Rough figures, taken from calculations and perturbed at random.

Q: What is the approximate HSE06 + spin-orbit coupling band offset VBM(ZnSe0.5625Te0.4375) − VBM(Zn0.1875Mg0.8125Se) for the junction between ZnSeTe (43.75% Te) and ZnMgSe (18.75% Zn), strained to InP (001)? A: about 1.34 eV.
The energy of the highest-lying transition state in which the impurity atom moves obtained with approximate r2SCAN for S migration by the vacancy mechanism in SiC (P63mc, 4H, on Si's site, paired with a vacancy of Si, charge +1, unpaired electrons: 1) is about 1.7 eV.
The approximate HSE06 data give the partitioning energy (bulk Al0.25Ga0.75N minus bulk GaN) for interfacial N-site O in the Al0.25Ga0.75N/GaN(0001) heterostructure (2.85×10¹⁴ cm⁻²) as -0.02 eV.
Question: For the N-Ga pair (N(O)–Ga(Al)) in α-Al2O3 (R-3c, No. 167) (remark: Ga_Al–N_O(+4) may not be converged; N_O(+4) may not be converged), what is the pairing energy for (Ga(Al)-N(O))⁺⁴ from Ga(Al)⁰ + N(O)⁺⁴ (positive = bound) in approximate PBE0? Answer: about 0.49 eV.
